Machine-learning estimates, not calculations

{"compound": "BaAg5(10-10) (P6/mmm)/CuGaTe2(103) (I-42d)", "method": "ML-estimated r²SCAN+rVV10", "remark": "this method failed a lab check: work of separation", "work of separation [J/m²]": 1.38}
{"compound": "PbCl2(100) (Pnma)/GeS(100) (Pnma)", "method": "ML-estimated r²SCAN+rVV10", "work of separation [J/m²]": 0.22}
{"compound": "Ag2O(100) (Pn-3m)/SnO2(110) (P42/mnm)", "method": "ML-estimated r²SCAN+rVV10", "work of separation [J/m²]": 1.42}
{"compound": "VNi3(112) (I4/mmm)/Cd(10-10) (P63/mmc)", "method": "ML-estimated r²SCAN+rVV10", "work of separation [J/m²]": 2.77}
{"compound": "SrMoO4(112) (I41/a)/YTaO4(010) (P2/c)", "method": "ML-estimated r²SCAN+rVV10", "work of separation [J/m²]": 1.08}
{"compound": "LaH2(111) (Fm-3m)/RuGa2(111) (Fddd)", "method": "ML-estimated r²SCAN+rVV10", "remark": "this method failed a lab check: work of separation", "work of separation [J/m²]": 1.72}
{"compound": "Pnnm CuSe2(101) on P63/mmc CuAlO2(10-10)", "method": "ML-estimated r²SCAN+rVV10", "remark": "this method failed a lab check: work of separation", "work of separation [J/m²]": 0.4}
{"compound": "Pm-3m SrMg(110) on Fm-3m Co2MnGe(110)", "method": "ML-estimated r²SCAN+rVV10", "work of separation [J/m²]": 2.48}
{"compound": "P213 CoSi(111) on Im-3m W(100)", "method": "ML-estimated r²SCAN+rVV10", "work of separation [J/m²]": 5.32}
{"compound": "TiRu(100) (Pm-3m)/ZrS(001) (P4/nmm)", "method": "ML-estimated r²SCAN+rVV10", "work of separation [J/m²]": 2.3}
{"compound": "Nb6C5(11-1) (C2/m)/Co2FeGa(111) (Fm-3m)", "method": "ML-estimated r²SCAN+rVV10", "work of separation [J/m²]": 4.73}
{"compound": "RbAgO(110) (I4/mmm)/MgI2(0001) (P-3m1)", "method": "ML-estimated r²SCAN+rVV10", "work of separation [J/m²]": 0.24}